According to ML-r2SCAN, Ga4Cu9Ca in #140 has a ρ(300 K) of 18.0 μΩ-cm.